Values estimated by a neural network (not calculations)

Within ML-r²SCAN, a neutral silver-site vacancy (V_Ag) in Ag3AsS4 [Pmn21] (silver chemical potential at its upper limit) is found to have an energy of formation of 0.77 eV. A neutral cadmium-site vacancy (V_Cd) in Cd3Au2Ca3 [P-62m] (cadmium chemical potential at its upper limit) was studied in ML-r²SCAN, where its energy of formation equals 0.88 eV. A neutral Si vacancy in Mg3SiO [Pnma] (Si-rich) was studied in ML-r²SCAN, where its energy of formation equals 2.22 eV. A neutral oxygen-site vacancy (V_O) in BaGeO2 [Pbcm] (oxygen chemical potential at its upper limit) was studied in ML-r²SCAN, where its energy of formation equals 4.39 eV. Within ML-r²SCAN, a neutral strontium-site vacancy (V_Sr) in Sn3Rh6SrSb [P-6m2] (strontium chemical potential at its upper limit) is found to have an energy of formation of 3.65 eV. A neutral N vacancy in ScCa7N8 [Fm-3m] (N-rich) was studied in ML-r²SCAN, where its energy of formation equals -0.50 eV. Within ML-r²SCAN+rVV10, a neutral sulfur-site vacancy (V_S) in Bi2O5S [Aem2] (sulfur chemical potential at its upper limit) is found to have an energy of formation of 4.97 eV. Within ML-r²SCAN, a neutral nitrogen-site vacancy (v_N) in VSiN [C2/m] (nitrogen chemical potential at its upper limit) is found to have an energy of formation of 2.00 eV. A neutral fluorine-site vacancy (V_F) in SnLaF5 [C2/c] (fluorine chemical potential at its upper limit) was studied in ML-r²SCAN, where its energy of formation equals 5.66 eV. A neutral palladium-site vacancy (V_Pd) in AgPd3Sr2Si4 [P-4m2] (palladium chemical potential at its upper limit) was studied in ML-r²SCAN, where its energy of formation equals 1.96 eV. A neutral Te vacancy in KAcTe2 [Fd-3m] (Te-rich) was studied in ML-r²SCAN+rVV10, where its energy of formation equals 4.56 eV. A neutral calcium-site vacancy (V_Ca) in RuCaAs [I41md] (calcium chemical potential at its upper limit) was studied in ML-r²SCAN, where its energy of formation equals 3.24 eV. Within ML-r²SCAN, a neutral hafnium-site vacancy (V_Hf) in ordered Ti0.25Hf0.75O2 [P-1] (hafnium chemical potential at its upper limit) is found to have an energy of formation of 15.07 eV. A neutral Ga vacancy in HfGa [Cmcm] (Ga-rich) was studied in ML-r²SCAN, where its energy of formation equals 2.81 eV. Within ML-r²SCAN+rVV10, a neutral copper-site vacancy (V_Cu) in Cu2HgSnSZr3 [Cm] (copper chemical potential at its upper limit) is found to have an energy of formation of 0.84 eV. Within ML-r²SCAN, a neutral nitrogen-site vacancy (V_N) in Ta2BN [Cmcm] (nitrogen chemical potential at its upper limit) is found to have an energy of formation of 2.50 eV. Within ML-r²SCAN, a neutral Sc vacancy in Sc12Fe6CuSiAg4 [Pmm2] (Sc-rich) is found to have an energy of formation of 1.59 eV. A neutral lithium-site vacancy (V_Li) in AlPt4Li3 [Im-3m] (lithium chemical potential at its upper limit) was studied in ML-PBEsol, where its energy of formation equals 1.93 eV. A neutral carbon-site vacancy (V_C) in Ti2CSb [R-3m] (carbon chemical potential at its upper limit) was studied in ML-r²SCAN, where its energy of formation equals 2.47 eV. Within ML-r²SCAN, a neutral fluorine-site vacancy (V_F) in Cs2F [P-3m1] (fluorine chemical potential at its upper limit) is found to have an energy of formation of 5.70 eV. Within ML-r²SCAN+U, a neutral oxygen-site vacancy (V_O) in CoLa2SrO6 [C2/m] (oxygen chemical potential at its upper limit) is found to have an energy of formation of 2.12 eV. Within ML-r²SCAN, a neutral niobium-site vacancy (V_Nb) in PdNb3 [Pm-3n] (niobium chemical potential at its upper limit) is found to have an energy of formation of 2.48 eV. Within ML-r²SCAN, a neutral cobalt-site vacancy (V_Co) in AlCoTa4 [P4/mcc] (cobalt chemical potential at its upper limit) is found to have an energy of formation of 2.64 eV. A neutral magnesium-site vacancy (V_Mg) in Mg2Sr [Imma] (magnesium chemical potential at its upper limit) was studied in ML-r²SCAN, where its energy of formation equals 0.99 eV. A neutral cobalt-site vacancy (V_Co) in Ga22Co13 [I-42d] (cobalt chemical potential at its upper limit) was studied in ML-r²SCAN, where its energy of formation equals 0.05 eV. A neutral tellurium-site vacancy (V_Te) in Sb2TeSe2 [R-3m] (tellurium chemical potential at its upper limit) was studied in ML-r²SCAN+rVV10, where its energy of formation equals 1.59 eV. Within ML-r²SCAN, a neutral oxygen-site vacancy (V_O) in ScLiO2 [R-3m] (oxygen chemical potential at its upper limit) is found to have an energy of formation of 7.25 eV. A neutral selenium-site vacancy (V_Se) in PrRb2SbSe4 [P21/m] (selenium chemical potential at its upper limit) was studied in ML-r²SCAN+rVV10, where its energy of formation equals 2.34 eV. Within ML-r²SCAN, a neutral Ra vacancy in RaV3FeAs3W12 [Cm] (Ra-rich) is found to have an energy of formation of 2.02 eV. A neutral arsenic-site vacancy (V_As) in Na3AsS4 [I-43m] (arsenic chemical potential at its upper limit) was studied in ML-r²SCAN, where its energy of formation equals 2.86 eV. Within ML-r²SCAN, a neutral oxygen-site vacancy (V_O) in Ti2HfO2 [C2/m] (oxygen chemical potential at its upper limit) is found to have an energy of formation of 5.87 eV. A neutral O vacancy in ZnTiO3 [Imma] (O-rich) was studied in ML-r²SCAN+U, where its energy of formation equals 4.88 eV.